Surrogate-model predictions for possibly hypothetical materials

When MgSrTe2 in R-3m, no. 166 is calculated with ML-DFT-r2SCAN, the B0 is 40.3 GPa.

When Ga2NiO7Sc2 in Pm, no. 6 is calculated with ML-DFT-r2SCAN, the B0 is 184 GPa.